Output of a DFT surrogate for possibly hypothetical materials (not first-principles results).

ZrO2(001) (P4_2/nmc)/ScNiSb(100) (F-43m) interface | ML-r²SCAN+rVV10 with HSE06 band edges | VBO (film relative to the substrate): -4.73 eV
P4/mmm TiAl(001) on I4/mmm Ba4Sb2O(001) | ML-r²SCAN+rVV10 (remark: this method failed a lab check) | work of separation: 1.38 J m-2
NiSi8Ge (P4/mmm) | ML-DFT (r2SCAN) | K0: 100 GPa
Pt2TiGe (I4/mmm) | ML-DFT (r2SCAN) | shear modulus of elasticity: 45.8 GPa